Estimates for ideal, clean interfaces

Calculations on the Pnma ThSe2 (101)/C2/m SrBi2O4 (100) interface with ML-estimated r2SCAN+rVV10 yield a work of separation of 0.21 J/m².